# Properties predicted by machine learning for real and hypothetical materials (not calculations)

| Formula | Space group | Functional | Lowest photon energy with direct absorption coefficient α_dir ≥ 10 μm⁻¹ [eV] |
|---|---|---|---|
| monoclinic LaFrS2 | P21/c | ML-r2SCAN+rVV10 shifted to the HSE06 gap | 3.93 |
| rhombohedral RbTl(BH4)2 | R-3m | ML-r2SCAN shifted to the HSE06 gap+SOC | 5.45 |
| Tl2TeO2 | I41md | ML-r2SCAN+rVV10 shifted to the HSE06 gap | 2.23 |
| monoclinic Mg7Np3In7Sb7S26 | C2/m | ML-r2SCAN shifted to the HSE06 gap | 1.93 |
| Ca2As2O7 | C2/c | ML-r2SCAN shifted to the HSE06 gap | 6.58 |
| monoclinic MgSi2O2(PO4)2 | C2/c | ML-r2SCAN+U shifted to the HSE06 gap | 9.21 |
| triclinic Ca7AlMo8O32 | P1 | ML-r2SCAN shifted to the HSE06 gap | 2.89 |
| monoclinic BaZn(SO4)2 | C2/m | ML-r2SCAN+U shifted to the HSE06 gap | 8.35 |
| CsNa3Cl4 | Cmmm | ML-r2SCAN+rVV10 shifted to the HSE06 gap | 7.09 |
| orthorhombic Ca2LiBiS4 | Fmm2 | ML-r2SCAN shifted to the HSE06 gap | 2.63 |
| CsBi2O3Br | P21/m | ML-r2SCAN+rVV10 shifted to the HSE06 gap | 4.40 |
| trigonal ordered Rb0.5K0.5CdP | P-3m1 | ML-r2SCAN+rVV10 shifted to the HSE06 gap | 2.15 |
| monoclinic NaLuGe2S6 | P21 | ML-r2SCAN shifted to the HSE06 gap | 3.90 |
| Rb2HgAuCl6 | C2/m | ML-r2SCAN+rVV10 shifted to the HSE06 gap | 2.02 |
| rhombohedral NaSr3SbO6 | R-3c | ML-r2SCAN shifted to the HSE06 gap | 5.82 |
| Na2NiPaO6 | C2/m | ML-r2SCAN shifted to the HSE06 gap | 2.22 |